Estimates, from a fitted model

compound | ML-estimated Young's modulus E [GPa]
Si3H2OBr = 27.1
Ba6RuO8 = 97
KAgC = 32.5
Al₀.₃Rh₀.₇ = 233
Ti0.13Ta0.87N = 460
ScAgSe₂ = 63
Hf0.3Zr0.7B2 = 525
Zr0.95Ti1.05O4 = 223
GaTi = 192
WTaRb = 55
NbSAg = 116
SrFe₂P₀.₄As₁.₆ = 103
Al₂Gd₂CaO₇ = 261
Ge₂Cr₈N₃ = 250
SiMo₅C₂ = 342
Ge₄In₀.₉₄La₄Mn₁.₉₂Ni₀.₀₈ = 95
Ta0.42Zr0.58B2 = 554
Ta₀.₂₂Hf₀.₅₄B₀.₁Mo₀.₂₄C₀.₉ = 425
TaSbRh2O8 = 248
Ta0.58Ti0.39V0.03Cd0.15C0.85 = 344
Ag₁₁K₃Te₁₆ (Imma) = 28.8
Ti₀.₃₆Ta₀.₄₃W₀.₀₃₁₅V₀.₁₇₈₅C = 507
Sr2MgSi2MoN6 = 188
MgLa₂Si₂ = 107